- Hf₂Ru₅B₂Sb in P4/mbm: ML-r²SCAN optical absorption per unit volume of a small spherical particle in water between 700 and 1350 nm 2.90 μm²/μm³
- CaCo₃Sn₂ in P6₃/mmc: ML-r²SCAN optical absorption per unit volume of a small spherical particle in water between 700 and 1350 nm 5.84 μm²/μm³
- Ca₃Lu₃Mn₈Ge₈ in P4/mmm: ML-r²SCAN optical absorption per unit volume of a small spherical particle in water between 700 and 1350 nm 4.46 μm²/μm³
- Sc2Ru5SiCo2 in P4/mbm: ML-r²SCAN optical absorption per unit volume of a small spherical particle in water between 700 and 1350 nm 4.07 μm²/μm³
- Y₂AgAu₇ in P4̄m2: ML-r²SCAN optical absorption per unit volume of a small spherical particle in water between 700 and 1350 nm 5.41 μm²/μm³
- V₁₆GeB₄ in C2/m: ML-r²SCAN optical absorption per unit volume of a small spherical particle in water between 700 and 1350 nm 3.74 μm²/μm³
- Sr₂RhPtGa₄ in Amm2: ML-r²SCAN optical absorption per unit volume of a small spherical particle in water between 700 and 1350 nm 5.43 μm²/μm³
- HfLaAu in I4/mmm: ML-r²SCAN optical absorption per unit volume of a small spherical particle in water between 700 and 1350 nm 4.83 μm²/μm³
- Ba2Mg5In3 in Ibam: ML-r²SCAN optical absorption per unit volume of a small spherical particle in water between 700 and 1350 nm 6.67 μm²/μm³
- ScRh₄Hg₈ in I4/mmm: ML-r²SCAN optical absorption per unit volume of a small spherical particle in water between 700 and 1350 nm 6.55 μm²/μm³
- ZrSbZn₁₄ in Cmmm: ML-r²SCAN optical absorption per unit volume of a small spherical particle in water between 700 and 1350 nm 2.54 μm²/μm³
- ScAu₂Zn₂Co in P3̄m1: ML-r²SCAN optical absorption per unit volume of a small spherical particle in water between 700 and 1350 nm 4.11 μm²/μm³
- CoFOs in P4₂/mmc: ML-r²SCAN optical absorption per unit volume of a small spherical particle in water between 700 and 1350 nm 3.66 μm²/μm³
- ScAlB₄ in Immm: ML-r²SCAN optical absorption per unit volume of a small spherical particle in water between 700 and 1350 nm 7.42 μm²/μm³
- La₃In₄B in I4/mcm: ML-r²SCAN optical absorption per unit volume of a small spherical particle in water between 700 and 1350 nm 5.25 μm²/μm³
- Sr₄Cd₃In₃Ga₂ in Cm: ML-r²SCAN optical absorption per unit volume of a small spherical particle in water between 700 and 1350 nm 4.36 μm²/μm³
- ScGeZn₁₄ in Amm2: ML-r²SCAN optical absorption per unit volume of a small spherical particle in water between 700 and 1350 nm 2.21 μm²/μm³
- Sr₂IrAu₃Pt₄ in P4̄m2: ML-r²SCAN optical absorption per unit volume of a small spherical particle in water between 700 and 1350 nm 4.59 μm²/μm³
- Cu₃TiTe₂S₂ in Cmm2: ML-r²SCAN optical absorption per unit volume of a small spherical particle in water between 700 and 1350 nm 5.70 μm²/μm³
- Y₃CuSi₂Ag₃ in P6̄2m: ML-r²SCAN optical absorption per unit volume of a small spherical particle in water between 700 and 1350 nm 6.51 μm²/μm³
- La₂Pd₄CuSb₃ in P4̄m2: ML-r²SCAN optical absorption per unit volume of a small spherical particle in water between 700 and 1350 nm 7.81 μm²/μm³
- Hf₁₂Zn₁₂Cu₃₆SiGe₃ in P4mm: ML-r²SCAN optical absorption per unit volume of a small spherical particle in water between 700 and 1350 nm 4.55 μm²/μm³
- Mg₈Cu₃PdPt₄ in P312: ML-r²SCAN optical absorption per unit volume of a small spherical particle in water between 700 and 1350 nm 2.90 μm²/μm³
- Y2NiAg in P21/m: ML-r²SCAN optical absorption per unit volume of a small spherical particle in water between 700 and 1350 nm 5.93 μm²/μm³
- LiNd9Cu2Mo3 in P-3m1: ML-r²SCAN optical absorption per unit volume of a small spherical particle in water between 700 and 1350 nm 4.60 μm²/μm³
- Zr4WC5 in R-3m: ML-r²SCAN optical absorption per unit volume of a small spherical particle in water between 700 and 1350 nm 7.64 μm²/μm³
- V5Rh4Zn in P4/mmm: ML-r²SCAN optical absorption per unit volume of a small spherical particle in water between 700 and 1350 nm 3.52 μm²/μm³
- HfLiCs in Cmcm: ML-r²SCAN optical absorption per unit volume of a small spherical particle in water between 700 and 1350 nm 7.52 μm²/μm³
- La₁₀ZnIn₄Sn₈ in R3̄m: ML-r²SCAN optical absorption per unit volume of a small spherical particle in water between 700 and 1350 nm 5.07 μm²/μm³
- Sr₃Sn₄Si₄ in Immm: ML-r²SCAN optical absorption per unit volume of a small spherical particle in water between 700 and 1350 nm 6.13 μm²/μm³
- La16Mg21In7NiIr14 in P21/m: ML-r²SCAN optical absorption per unit volume of a small spherical particle in water between 700 and 1350 nm 5.58 μm²/μm³
- Y4Rh3Si in Pmm2: ML-r²SCAN optical absorption per unit volume of a small spherical particle in water between 700 and 1350 nm 4.39 μm²/μm³